# Predictions of a model fitted to DFT for materials that may not exist

Hf9TiSnO21 [P-1] | ML-r2SCAN shifted to the HSE06 gap | efficiency of an ideal solar cell 0.5 μm thick by direct absorption 3.4 %
triclinic S₁₆H₂₀Cl₂O₆ [P1̄, triclinic] | ML-r2SCAN+rVV10 shifted to the HSE06 gap | efficiency of an ideal solar cell 0.5 μm thick by direct absorption 1.5 %
RhSr2V3(PO4)6 [P1] | ML-r2SCAN+U shifted to the HSE06 gap | efficiency of an ideal solar cell 0.5 μm thick by direct absorption 11.9 %
BaMgSnS4 [Fdd2] | ML-r2SCAN+rVV10 shifted to the HSE06 gap | efficiency of an ideal solar cell 0.5 μm thick by direct absorption 0.3 %
monoclinic Sc₂TiS₆I₆ [C2/m, monoclinic] | ML-r2SCAN+rVV10 shifted to the HSE06 gap | efficiency of an ideal solar cell 0.5 μm thick by direct absorption 20.9 %
NbCd3O9 [Cc] | ML-r2SCAN shifted to the HSE06 gap | efficiency of an ideal solar cell 0.5 μm thick by direct absorption 16.9 %
rhombohedral Cs₂PbHgCl₆ [R3̄, rhombohedral] | ML-r2SCAN+rVV10 shifted to the HSE06 gap | efficiency of an ideal solar cell 0.5 μm thick by direct absorption 2.4 %
monoclinic Sr₂MnZnS₅ [C2/c, monoclinic] | ML-r2SCAN shifted to the HSE06 gap | efficiency of an ideal solar cell 0.5 μm thick by direct absorption 24.2 %
triclinic Np₂O₃Cl₄ [P1̄, triclinic] | ML-r2SCAN+rVV10 shifted to the HSE06 gap | efficiency of an ideal solar cell 0.5 μm thick by direct absorption 5.8 %
triclinic C₂₆H₃₄N₂O₄Se₄ [P1̄, triclinic] | ML-r2SCAN+rVV10 shifted to the HSE06 gap | efficiency of an ideal solar cell 0.5 μm thick by direct absorption 1.2 %
BaSrTeSe [R3m] | ML-r2SCAN+rVV10 shifted to the HSE06 gap | efficiency of an ideal solar cell 0.5 μm thick by direct absorption 3.8 %
monoclinic Ag₃SrGe₂Br₉ [P2₁/c, monoclinic] | ML-r2SCAN+U+rVV10 shifted to the HSE06 gap | efficiency of an ideal solar cell 0.5 μm thick by direct absorption 1.4 %
cubic K₂YIO₆ [Fm3̄m, cubic] | ML-r2SCAN shifted to the HSE06 gap | efficiency of an ideal solar cell 0.5 μm thick by direct absorption 0.0 %
monoclinic Tb₂HfO₅ [P2₁/c, monoclinic] | ML-r2SCAN shifted to the HSE06 gap | efficiency of an ideal solar cell 0.5 μm thick by direct absorption 0.1 %
monoclinic LaYCrN₄ [P2₁/m, monoclinic] | ML-r2SCAN shifted to the HSE06 gap | efficiency of an ideal solar cell 0.5 μm thick by direct absorption 6.7 %
tetragonal Ac₇BTe₄O₈ [I4/mmm, tetragonal] | ML-r2SCAN shifted to the HSE06 gap | efficiency of an ideal solar cell 0.5 μm thick by direct absorption 7.3 %
orthorhombic LaC₆F₅ [Cmcm, orthorhombic] | ML-r2SCAN+rVV10 shifted to the HSE06 gap | efficiency of an ideal solar cell 0.5 μm thick by direct absorption 2.8 %
KY4Al2VO11 [P-1] | ML-r2SCAN shifted to the HSE06 gap | efficiency of an ideal solar cell 0.5 μm thick by direct absorption 0.6 %
trigonal Rb₃SbCl₆ [P3̄1c, trigonal] | ML-r2SCAN+U shifted to the HSE06 gap | efficiency of an ideal solar cell 0.5 μm thick by direct absorption 0.0 %
EuGa2Se2S2 [Cccm] | ML-r2SCAN+rVV10 shifted to the HSE06 gap | efficiency of an ideal solar cell 0.5 μm thick by direct absorption 12.3 %
orthorhombic Ga₄CO₄ [Cmc2₁, orthorhombic] | ML-r2SCAN shifted to the HSE06 gap | efficiency of an ideal solar cell 0.5 μm thick by direct absorption 0.2 %
rhombohedral Li₂TlBiCl₆ [R3̄, rhombohedral] | ML-r2SCAN+rVV10 shifted to the HSE06 gap | efficiency of an ideal solar cell 0.5 μm thick by direct absorption 0.0 %
CaZrGeO5 [C2/c] | ML-r2SCAN shifted to the HSE06 gap | efficiency of an ideal solar cell 0.5 μm thick by direct absorption 0.1 %
orthorhombic Ag₅TcO₄F₂ [Amm2, orthorhombic] | ML-r2SCAN shifted to the HSE06 gap | efficiency of an ideal solar cell 0.5 μm thick by direct absorption 19.1 %